Learned estimates of DFT results for possibly hypothetical materials (not first-principles results):

According to ML-HSE, monoclinic AsCuO8PSb in P21/m has a predicted band gap of 2.02 eV.